# A fitted model's guesses for real and hypothetical materials (not first-principles results)

crystal & space group & system & theory & remark & result \\
\hline
RbAsS₃ & P2₁/c, no. 14 & vacancy on the As sublattice (V(As)) & ML-HSE06 & further charges may be stable & transition level ε(−1/0) measured from the VBM 1.4 eV \\
interface of Al$_{0.3125}$In$_{0.6875}$As with In$_{0.3125}$Al$_{0.6875}$As$_{0.5}$P$_{0.5}$ (substrate: GaAs(110)) & - & - & ML-HSE06+SOC & this method failed a lab check & hole barrier from the first layer into the second layer 0.7 eV \\
interface of Y$_{0.5}$La$_{0.5}$ScO$_{3}$ with KNb$_{0.25}$Ta$_{0.75}$O$_{3}$ (substrate: KTa$_{0.5}$Sb$_{0.5}$O$_{3}$(001)) & - & - & an ML model of a dielectric-dependent hybrid+SOC & this method failed a lab check & hole barrier from the first layer into the second layer 0.0 eV \\
AsBi$_{4}$Pt$_{15}$ (115) & P4/mmm, No. 123 & - & ML-RPBE & - & DFT-RPBE OH adsorption energy 0.5 eV \\
crystalline Zr on amorphous ZrO2 & - & - & ML-r²SCAN & a learned potential made the glass; this method failed a lab check & effective workfunction Φ$_{eff}$ 3.6 eV \\
mercury zinc selenide HgZnSe$_{2}$ & P$\bar{4}$m2, No. 115 & - & ML-r2SCAN+rVV10 & - & directionally averaged lattice thermal conductivity κ$_{l}$ at 300 K for a monoisotopic composition (Peierls–Boltzmann equation, r2SCAN) 1.3 W/m·K \\
cesium platinum antimonide Cs$_{2}$PtSb$_{2}$ & P2$_{1}$/m, No. 11 & - & ML-HSE06 & - & estimated band gap 1.1 eV \\
Cmcm VB(010) on F-43m AlSb(100), fit 4 & - & - & ML-r2SCAN+rVV10 with HSE06 band edges & this method failed a lab check & n-type Schottky barrier 1.0 eV \\
CaCoO$_{7}$P$_{2}$ & P$\bar{1}$, No. 2 & - & ML-r2SCAN+U & - & hole mass 16 m_e \\
film of BiTaO$_{4}$(010) on Ba$_{2}$ZrS$_{4}$(001) & - & - & ML-r2SCAN+rVV10 with HSE06 band edges & - & hole barrier from the film into the substrate -1.1 eV \\
6H-SiC(0001) with a Hf$_{2}$Pd overlayer & - & - & ML-r2SCAN with HSE06 band edges & this method failed a lab check & n-type Schottky barrier 0.8 eV \\
tungsten cobalt iodide W$_{2}$CoI$_{2}$ & Cmcm, No. 63 & (401) surface plane & ML-r2SCAN+rVV10 & - & surface energy per unit area 0.2 J m-2 \\
Ac-Cu compound AcCu$_{2}$ & I4$_{1}$/amd, No. 141 & (310) surface plane & ML-r²SCAN & - & surface energy per unit area 0.9 J m-2 \\
GeNa$_{2}$O$_{6}$Te & R3, No. 146 & - & ML-r²SCAN & without LO-TO splitting & highest phonon wavenumber at q = 0 (without LO–TO splitting) 710 1/cm \\
kesterite-type copper zinc tin sulphide & - & V$_\text{Cu}$ defect, in the growth that favours it most & ML-r2SCAN with HSE06 band edges & further charges may be stable & formation energy with the Fermi level at midgap 0.4 eV \\
Er$_{3}$NOS$_{2}$ & R3m, No. 160 & at 300 K & ML-r²SCAN & - & isotopically pure lattice thermal conductivity 9 W/m·K \\